Estimated by a model fitted to DFT

Calculations on Hf(i), q = +2 in WSe2 (P63/mmc) (bulk 2H) with ML-r2SCAN yield a diffusion barrier of 1.67 eV.
With surrogate HSE06, we obtain for substitutional B on the Si site immediately neighbouring the Cu interstitial in HfSiO4 (I41/amd) a binding energy (positive if they attract) (between neutral defects) of 6.23 eV.
Calculations on the Ta_Al-H_i complex in θ-Al2O3 with ML-predicted HSE06 yield a binding energy for all-neutral constituents of 3.49 eV.
Calculations on a complex of an interstitial H atom and the Li_Ga substitutional defect at nearest-neighbour separation in zinc-blende GaAs with surrogate HSE06 yield a binding energy (positive if they attract) (Fermi level at the valence band's top) of 1.02 eV.
Calculations on a single C atom replacing La with N occupying one O site as its nearest neighbour in hexagonal La2O3 (P-3m1) with ML-predicted HSE06 yield a binding energy of the -4 complex of 0.46 eV.
With surrogate HSE06, we obtain for the V_Zr-N_i complex in monoclinic ZrO2 (P21/c) a binding energy (positive if they attract) (v_Zr(0) + N_i(+3) → v_Zr–N_i(+3)) of 3.14 eV.
Calculations on Nb_Ga + V_Ga complex, q = 0 in zinc-blende GaSb with ML-predicted r2SCAN yield a migration energy of 1.83 eV.
Calculations on substitutional strontium on the gallium sublattice paired with an extra, interstitial cobalt atom in beta-Ga2O3 with surrogate HSE06 yield a binding energy at E_F = the host's own trapped hole's level of 0.09 eV.
With surrogate HSE06, we obtain for the Mo_In-V_O pair in bixbyite In2O3 an association energy for Mo_In(+1) + v_O(+1) → Mo_In–v_O(+2) of -0.07 eV.
With surrogate HSE06, we obtain for interstitial Co paired with interstitial F in rhombohedral LaAlO3 (remark: shallow levels aren't counted) a (0/-1) level measured from the valence band maximum of 4.5 eV.
Calculations on the N_Ge-V_Si complex in zinc-blende SiGe (F-43m) (an ordered alloy) with estimated HSE06 yield a binding energy of the pair in charge state -1 of 1.72 eV.
With ML-estimated HSE06, we obtain for Sc on Si's site next to a vacancy of C in 3C-SiC (remark: shallow levels aren't counted) a +1/0 level relative to the VBM of 1.65 eV.
With ML-predicted HSE06, we obtain for a complex of tin in place of one germanium atom and a Mn_i interstitial in Ge-I a fixed-charge binding energy for Sn_Ge(0) + Mn_i(0) → Sn_Ge–Mn_i(0) of 0.07 eV.
Calculations on the Ba_Sr-Re_Ti complex in antiferrodistortive SrTiO3 with surrogate HSE06 yield a neutral binding energy of -0.1 eV.
Calculations on In on the Sc site paired with Ta in place of one Sc atom in bixbyite Sc2O3 with ML-estimated HSE06 yield a binding energy (positive if they attract) (Fermi level at mid-gap) of 0.1 eV.
With estimated r2SCAN, we obtain for indium migration by the vacancy mechanism in Si (Fd-3m) (diamond-cubic, on Si's site, paired with a vacancy of Si, charge +1) a rate-limiting migration barrier of 2.12 eV.